Predictions of a model fitted to DFT for known or invented materials (not calculations)

## SnBeMgIn (F-43m)
ML-r²SCAN results
formation energy from the elements: 0.2 eV atom⁻¹